Surrogate-model predictions

{"compound": "Ge (100) covered by Zr3Ge (100)", "method": "estimated r2SCAN+rVV10", "remark": "this method failed a lab check: work of separation", "work of interfacial separation [J m⁻²]": 3.14}
{"compound": "C2/m CuAl(10-1) on P-6m2 LiPd(0001)", "method": "estimated r2SCAN+rVV10", "work of interfacial separation [J m⁻²]": 3.24}
{"compound": "RuAl (100) covered by Y3Ge5 (001)", "method": "estimated r2SCAN+rVV10", "work of interfacial separation [J m⁻²]": 5.53}
{"compound": "Fm-3m LaMg3(100) on P6/mmm TaB2(0001)", "method": "estimated r2SCAN+rVV10", "work of interfacial separation [J m⁻²]": 3.13}
{"compound": "SiO2 (001) (P4_12_12) covered by Ta5N6 (10-10)", "method": "estimated r2SCAN+rVV10", "remark": "this method failed a lab check: work of separation", "work of interfacial separation [J m⁻²]": 3.17}
{"compound": "hexagonal MoS2 (0001) covered by Zr3Ge (100)", "method": "estimated r2SCAN+rVV10", "remark": "this method failed a lab check: work of separation", "work of interfacial separation [J m⁻²]": 1.66}
{"compound": "SiC (110) (F-43m) covered by CdTe (110)", "method": "estimated r2SCAN+rVV10", "work of interfacial separation [J m⁻²]": 0.96}
{"compound": "Li (110)/LiGaO2 (100) interface", "method": "estimated r2SCAN+rVV10", "remark": "this method failed a lab check: a work of adhesion's change between two substrates", "work of separation (WoS) [J m⁻²]": 2.15}